Estimates, from a fitted model

# ML-estimated polycrystalline Poisson's ratio; ML-estimated thermal conductivity κ [W/(m K)]; ML-estimated mean atomic volume [Å³ per atom]
tetragonal ordered Ba0.75Ca0.25Si2 [#115] is 0.23, 10, 25.2
N2Cu is 0.31, 6.8, 10.69
La2AlPd9 is 0.32, 34, 17.37
TiC0.14N0.7315As0.0385 is 0.22, 26, 10.10
Mn2Si6Y3 is 0.21, 3.6, 17.40
Li2ZnP4O12 is 0.27, 2.1, 11.32
WS0.0297C0.9603 is 0.21, 79, 10.47
ordered Sn0.25Si0.75Te is 0.27, 1.3, 28.5
cubic CsDyO2 [#225] is 0.28, 1.9, 18.62
Ru3N is 0.34, 19, 11.84
Na3Bi6ClO10 is 0.27, 1.1, 17.72
Er0.8Tm0.2 is 0.23, 9, 30.4
titanium dicarbide is 0.24, 43, 9.55
Ce0.05La0.95 is 0.27, 9, 37.5
In0.46Ga0.54P is 0.27, 18, 22.5
Tb8Ti2Bi2Te8O11 is 0.29, 1.2, 20.4